Estimated by a model fitted to DFT

hexagonal AlN (11-20) on an orthorhombic CrSBr (001) substrate by ML-predicted r2SCAN+rVV10 => work of separation 0.26 J/m²
R-3m Pt3Te4(0001) on P213 PtAl(100) by ML-predicted r2SCAN+rVV10 => work of separation 1.21 J/m²
RuAl (110)/fluorite-structured ThO2 (111) interface by ML-predicted r2SCAN+rVV10 (remark: this method failed a lab check: a work of adhesion's change between two substrates) => work of separation 1.27 J/m²
trigonal NiTe2 (0001) on a hexagonal Sm (0001) substrate by ML-predicted r2SCAN+rVV10 => work of separation 2.15 J/m²
orthorhombic Nb2B3 (010) on a tetragonal Ti5Si4 (100) substrate by ML-predicted r2SCAN+rVV10 => work of separation 3.98 J/m²
Ag(001) on CaF2(110) (fluorite structure) by ML-predicted r2SCAN+rVV10 (remark: this method failed a lab check: a work of adhesion's change between two substrates) => work of separation 0.52 J/m²
rhombohedral Ni3S2 (10-11) on a rhombohedral InSe (0001) substrate by ML-predicted r2SCAN+rVV10 (remark: this method failed a lab check: work of separation) => work of separation 0.39 J/m²
Pb (111)/Y-terminated aluminium diboride-structured YB2 (11−21) interface by ML-predicted r2SCAN+rVV10 (remark: this method has passed no lab check, and failed one on pairs that react) => work of separation 1.47 J/m²
cubic Ba3SnO (110) on an orthorhombic GdAlO3 (100) substrate by ML-predicted r2SCAN+rVV10 (remark: this method failed a lab check: work of separation) => work of separation 0.69 J/m²
I4/mmm ZrH2(101) on P63/mmc BN(0001) by ML-predicted r2SCAN+rVV10 (remark: this method failed a lab check: work of separation) => work of separation 0.38 J/m²
orthorhombic Ir3Si4 (100) on a cubic VN (100) substrate by ML-predicted r2SCAN+rVV10 => work of separation 2.04 J/m²
P-6m2 TaN(10-10) on Fd-3m LiZn(100) by ML-predicted r2SCAN+rVV10 => work of separation 1.56 J/m²
zircon-type TbVO4 (100) on a xenotime TbPO4 (100) substrate by ML-predicted r2SCAN+rVV10 => work of separation 1.67 J/m²
rock-salt LiF (100) on a monoclinic Bi2In4S9 (100) substrate by ML-predicted r2SCAN+rVV10 => work of separation 0.18 J/m²
fcc Pt (111) on an orthorhombic Sr3Sn2O7 (100) substrate by ML-predicted r2SCAN+rVV10 (remark: this method failed a lab check: work of separation) => work of separation 1.08 J/m²
monoclinic ZrTe3 (001) on a rock-salt ThP (100) substrate by ML-predicted r2SCAN+rVV10 => work of separation 1 J/m²
cubic Ca (110) on a rhombohedral Sr2NBr (10-14) substrate by ML-predicted r2SCAN+rVV10 (remark: this method failed a lab check: work of separation) => work of separation 0.83 J/m²
cubic ZrIr3 (100) on a tetragonal ZnGeP2 (110) substrate by ML-predicted r2SCAN+rVV10 (remark: this method failed a lab check: work of separation) => work of separation 3.89 J/m²
marcasite-type CuSe2 (010) on a chalcopyrite AgGaTe2 (101) substrate by ML-predicted r2SCAN+rVV10 (remark: this method failed a lab check: work of separation) => work of separation 0.32 J/m²
Pm-3m CoGa(111) on P63/mmc Os(0001) by ML-predicted r2SCAN+rVV10 => work of separation 4.63 J/m²
orthorhombic ScSi (001) on a tetragonal GeO2 (100) substrate by ML-predicted r2SCAN+rVV10 (remark: this method failed a lab check: work of separation) => work of separation 1.9 J/m²
orthorhombic PtSi (101) on a 1T-PtTe2 (0001) substrate by ML-predicted r2SCAN+rVV10 => work of separation 1.12 J/m²
orthorhombic Cu3Sn (021) on a bcc W (100) substrate by ML-predicted r2SCAN+rVV10 => work of separation 3.8 J/m²
trigonal Ag2BaS2 (0001) on a hexagonal SrCuAs (11-20) substrate by ML-predicted r2SCAN+rVV10 => work of separation 1.26 J/m²
cubic MgPd (111) on a c-BN (111)B substrate by ML-predicted r2SCAN+rVV10 (remark: this method failed a lab check: work of separation) => work of separation 2.85 J/m²
hexagonal CrSb (0001) on a cubic FeNi3 (111) substrate by ML-predicted r2SCAN+rVV10 => work of separation 3.39 J/m²
C49 ZrSi2 (021) on a cubic C (110) substrate by ML-predicted r2SCAN+rVV10 (remark: this method failed a lab check: work of separation) => work of separation 3.85 J/m²
bcc Ta (110) on a tetragonal Ti5Te4 (110) substrate by ML-predicted r2SCAN+rVV10 => work of separation 2.23 J/m²
cubic V3Sn (100) on a cubic CoGa (111) substrate by ML-predicted r2SCAN+rVV10 => work of separation 4.57 J/m²
cubic TiRu (100) on a tetragonal AgAlSe2 (101) substrate by ML-predicted r2SCAN+rVV10 (remark: this method failed a lab check: work of separation) => work of separation 2.47 J/m²
trigonal SnS2 (0001) on a cubic SiC2N4 (111) substrate by ML-predicted r2SCAN+rVV10 => work of separation 0.26 J/m²
cuprite Cu2O (110) on a cubic Sc4C3 (110) substrate by ML-predicted r2SCAN+rVV10 => work of separation 3.1 J/m²